Machine-learning estimates, not calculations

ML-r2SCAN+rVV10 run on I4/mcm Zr2Si(101) on P63/mmc Ta3AlC2(0001) finished: work of separation W_sep = 4.03 J m⁻²
ML-r2SCAN+rVV10 run on Pnnm FeAs2(010) on I4/mmm RbAgO(110) finished: work of separation W_sep = 0.37 J m⁻²